Estimated by a model fitted to DFT

ML-r2SCAN+rVV10 gives P63/mmc Tb(10-10) on P63/mmc Ti3Al(10-10) a work of separation of 2.9 J/m². ML-r2SCAN+rVV10 gives cubic SrZrO3(100)/cubic ScAuSn(100) a work of separation of 1.31 J/m². ML-r2SCAN+rVV10 predicts that cubic Cr(110)/orthorhombic ScAlO3(110) (remark: this method failed a lab check: work of separation) has a work of separation of 2 J/m². ML-r2SCAN+rVV10 gives Im-3m W(110) on P2/c ScTaO4(11-1) (remark: this method failed a lab check: work of separation) a work of separation of 1.86 J/m². ML-r2SCAN+rVV10 gives cubic HoTl(110)/orthorhombic Ca2Ga2O5(010) (remark: this method failed a lab check: work of separation) a work of separation of 2.53 J/m². ML-r2SCAN+rVV10 gives cubic Co2MnAl(100)/hexagonal Ni3N(0001) a work of separation of 4.62 J/m². ML-r2SCAN+rVV10 gives orthorhombic ScGe(001)/hexagonal WSe2(0001) (remark: this method failed a lab check: work of separation) a work of separation of 0.51 J/m². ML-r2SCAN+rVV10 gives Cmcm NbB(001) on P6/mmm La10Si8O3(10-10) a work of separation of 2.83 J/m². ML-r2SCAN+rVV10 gives cubic Nb3Au(110)/orthorhombic V2C(110) a work of separation of 5.67 J/m². ML-r2SCAN+rVV10 gives hexagonal Ta2GaC(0001)/cubic ZrRu(110) a work of separation of 5.06 J/m². ML-r2SCAN+rVV10 gives orthorhombic NdBO3(101)/cubic In2O3(100) a work of separation of 1.57 J/m². ML-r2SCAN+rVV10 predicts that cubic SrPd2(100)/cubic La2Sn2O7(100) (remark: this method failed a lab check: work of separation) has a work of separation of 3.59 J/m². ML-r2SCAN+rVV10 gives Im-3m Li(110) on Cmce LaOS(201) (remark: this method failed a lab check: work of separation) a work of separation of 2.09 J/m². ML-r2SCAN+rVV10 gives the VN(001)/Y(0001) interface (remark: this method has passed no lab check, and failed one on pairs that react) a work of separation of 2.4 J/m². ML-r2SCAN+rVV10 predicts that cubic Na(110)/monoclinic AlGa3N4(010) [wurtzite (11-20)] (remark: this method failed a lab check: work of separation) has a work of separation of 0.96 J/m². ML-r2SCAN+rVV10 predicts that cubic Al(111)/monoclinic As2Se3(010) (remark: this method failed a lab check: work of separation) has a work of separation of 0.43 J/m².